Properties predicted by machine learning for possibly hypothetical materials.

H2FePuO6 [R3]; ML-r2SCAN+U; energy of the next same-spin conduction band above the lowest conduction band 0.11 eV